Estimates for ideal, clean interfaces

Calculations on the RhSi(110) (P2_13)/Ca(100) (Fm-3m) interface with estimated r²SCAN+rVV10 yield a work per unit area to separate the interface into two free surfaces of 2.37 J/m^2.
Calculations on the Co(0001) (P6_3/mmc)/ZnS(111)B (F-43m) interface with estimated r²SCAN+rVV10 (remark: this method failed a lab check: work of separation) yield a work per unit area to separate the interface into two free surfaces of 2.09 J/m^2.
With estimated r²SCAN+rVV10, we obtain for the Bi2O3(−101) (bismite structure)/CuAu(101) interface (remark: this method failed a lab check: a work of adhesion's change between two substrates) a reversible work per unit area to separate the interface into two free surfaces of 0.86 J/m^2.
With estimated r²SCAN+rVV10, we obtain for Pm-3m CuAu3(110) on Pnma Sb2Se3(100) (remark: this method failed a lab check: work of separation) a work per unit area to separate the interface into two free surfaces of 0.97 J/m^2.
With estimated r²SCAN+rVV10, we obtain for the CuAu(001) (P4/mmm)/LaMg2(100) (Fd-3m) interface a work per unit area to separate the interface into two free surfaces of 3.05 J/m^2.
Calculations on the BaSe(100) (Fm-3m)/CdF2(111) (Fm-3m) interface with estimated r²SCAN+rVV10 yield a work per unit area to separate the interface into two free surfaces of 0.59 J/m^2.
With estimated r²SCAN+rVV10, we obtain for Pnma IrSi(101) on P42/nmc ZrO2(101) (remark: this method failed a lab check: work of separation) a work per unit area to separate the interface into two free surfaces of 1.29 J/m^2.
Calculations on the AuSn(0001) (P6_3/mmc)/YGa2(10-11) (P6/mmm) interface with estimated r²SCAN+rVV10 yield a work per unit area to separate the interface into two free surfaces of 2.29 J/m^2.
Calculations on the TiSb2(101) (I4/mcm)/PbTe(110) (Fm-3m) interface with estimated r²SCAN+rVV10 (remark: this method failed a lab check: work of separation) yield a work per unit area to separate the interface into two free surfaces of 0.91 J/m^2.
With estimated r²SCAN+rVV10, we obtain for Sr(111) on VC(001) (rock salt structure) (remark: this method has passed no lab check, and failed one on pairs that react) a reversible work per unit area to separate the interface into two free surfaces of 1.65 J/m^2.
With estimated r²SCAN+rVV10, we obtain for the NbP(101) (I4_1md)/Hf(10-10) (P6_3/mmc) interface a work per unit area to separate the interface into two free surfaces of 4.27 J/m^2.
With estimated r²SCAN+rVV10, we obtain for Pmn21 WTe2(001) on P213 CoSi(100) a work per unit area to separate the interface into two free surfaces of 0.96 J/m^2.
Calculations on the TaN(100) (Fm-3m)/Ti8C5(01-12) (R-3m) interface with estimated r²SCAN+rVV10 yield a work per unit area to separate the interface into two free surfaces of 4.53 J/m^2.
With estimated r²SCAN+rVV10, we obtain for the YbSi2(11-21) (P6/mmm)/MoC(10-11) (P-6m2) interface a work per unit area to separate the interface into two free surfaces of 3.15 J/m^2.
With estimated r²SCAN+rVV10, we obtain for the LaRh(010) (Cmcm)/Bi(0001) (R-3m) interface a work per unit area to separate the interface into two free surfaces of 1.45 J/m^2.
Calculations on Ta(110) on LaB6(111) (calcium hexaboride structure) with estimated r²SCAN+rVV10 (remark: this method has passed no lab check, and failed one on pairs that react) yield a reversible work per unit area to separate the interface into two free surfaces of 3.81 J/m^2.